SiH glass (atomic ratio Si:H = 52:48, mass density 1.790 g cm⁻³) by ML-r2SCAN+rVV10 (remark: a learned potential made the glass) => formation energy 0.2 eV/atom
Te₀.₄₇As₀.₃₂Ge₀.₂₁ glass by ML-r2SCAN+rVV10 (remark: a learned potential made the glass) => formation energy 0.1 eV/atom
amorphous Co90Zn10 oxide by ML-r2SCAN+rVV10 (remark: a learned potential made the glass) => formation energy -1.5 eV/atom
Si₀.₆₇Co₀.₂₇B₀.₀₆ glass by ML-r2SCAN meta-GGA (remark: a learned potential made the glass) => formation energy 0.0 eV/atom
Al₀.₄₉Sr₀.₄₃La₀.₀₈Ox glass by ML-r2SCAN+rVV10 (remark: a learned potential made the glass) => formation energy -3.3 eV/atom
silicon aluminum oxynitride glass (Si₀.₆₄Al₀.₃₆O₀.₁₆₅N₁.₁₀₃) by ML-r2SCAN+rVV10 (remark: a learned potential made the glass) => formation energy -1.4 eV/atom
amorphous Hf62Nb26Co7Ti5 oxide by ML-r2SCAN+rVV10 (remark: a learned potential made the glass) => formation energy -3.4 eV/atom
amorphous Si75C25 at 2.560 g/cm³ by ML-r2SCAN+rVV10 (remark: a learned potential made the glass) => formation energy 0.2 eV/atom
non-crystalline Ta₀.₄₅Sn₀.₃₁As₀.₁₄P₀.₁ by ML-r2SCAN+rVV10 (remark: a learned potential made the glass) => formation energy 0.0 eV/atom
C₀.₈₉Sn₀.₀₇H₀.₀₄ glass (mass density 2.909 g cm⁻³) by ML-r2SCAN+rVV10 (remark: a learned potential made the glass) => formation energy 0.6 eV/atom
amorphous Si55H23N22 at 2.448 g/cm³ by ML-r2SCAN+rVV10 (remark: a learned potential made the glass) => formation energy -0.2 eV/atom
Sb₀.₅₄Hf₀.₂₂S₀.₂Se₀.₀₄ glass by ML-r2SCAN+rVV10 (remark: a learned potential made the glass) => formation energy -0.5 eV/atom
amorphous Si62Ni34B4 oxynitride with 35% N by ML-r2SCAN+rVV10 (remark: a learned potential made the glass) => formation energy -1.9 eV/atom
Hf₀.₃₂La₀.₂₉Al₀.₂₇Zr₀.₁₂Ox glass by ML-r2SCAN+rVV10 (remark: a learned potential made the glass) => formation energy -3.6 eV/atom
Ge₀.₃₈Zr₀.₃₃Al₀.₂₉Ox glass by ML-r2SCAN+rVV10 (remark: a learned potential made the glass) => formation energy -2.8 eV/atom
In₀.₄₄Al₀.₄₁Sn₀.₀₈Zn₀.₀₇Ox glass by ML-r2SCAN+rVV10 (remark: a learned potential made the glass) => formation energy -2.3 eV/atom
amorphous Ti93Hf7 by ML-r2SCAN meta-GGA (remark: a learned potential made the glass) => formation energy 0.1 eV/atom
Hf₀.₇₄Al₀.₂₃Ti₀.₀₃Ox glass by ML-r2SCAN+rVV10 (remark: a learned potential made the glass) => formation energy -3.6 eV/atom
amorphous Y66Ge27Ta7 oxide by ML-r2SCAN+rVV10 (remark: a learned potential made the glass) => formation energy -3.2 eV/atom
Hf₀.₃₇Y₀.₃₂Ti₀.₃₁Ox glass by ML-r2SCAN+rVV10 (remark: a learned potential made the glass) => formation energy -3.7 eV/atom
amorphous Mo55Al31Bi14 oxide by ML-r2SCAN+rVV10 (remark: a learned potential made the glass) => formation energy -2.4 eV/atom
amorphous Sn62Ge17Si13In8 oxide by ML-r2SCAN+rVV10 (remark: a learned potential made the glass) => formation energy -1.9 eV/atom
N₀.₈₅Y₀.₁₅ glass by ML-r2SCAN meta-GGA (remark: a learned potential made the glass) => formation energy -0.9 eV/atom
silicon aluminum oxynitride glass (Si₀.₉₃Al₀.₀₇O₀.₃₂₆N₁.₀₉₂) by ML-r2SCAN+rVV10 (remark: a learned potential made the glass) => formation energy -1.5 eV/atom